# Machine-learning estimates (not first-principles results)

At the ML model of a learned potential level, amorphous Mg₀.₆₃Si₀.₃₇O₀.₉₅N₀.₂₈ shows a ρ of 2.83 g/cm³.

According to an ML model of a learned potential, amorphous Si₀.₇₃Sc₀.₂₄Sr₀.₀₃O₁.₀₄N₀.₅₄ has a ρ of 2.93 g/cm³.

At the ML model of a learned potential level, amorphous Si14Ge15S71 shows a ρ of 1.94 g/cm³.

According to an ML model of a learned potential, amorphous Si86Mg14 oxide has a ρ of 2.26 g/cm³.

According to an ML model of a learned potential, amorphous TiO₂-La₂O₃-SiO₂ (25.6 mol% SiO₂ and 16.3 mol% La₂O₃, balance TiO₂) has a ρ of 4.59 g/cm³.

At the ML model of a learned potential level, amorphous Sb21Ga17Te62 shows a ρ of 5.65 g/cm³.

At the ML model of a learned potential level, amorphous Ga₆₃Ge₂₁Te₁₆ shows a ρ of 4.96 g/cm³.

At the ML model of a learned potential level, amorphous Si89Sc11 oxynitride with 29% N shows a ρ of 2.63 g/cm³.